Surrogate-model predictions

Task: estimate the ML-estimated HSE06 hybrid DFT result for interstitial Co next to interstitial N in wurtzite AlN in P63mc (remark: shallow levels aren't counted).
Answer: E(+1/+2) - E$_{VBM}$ 1.34 eV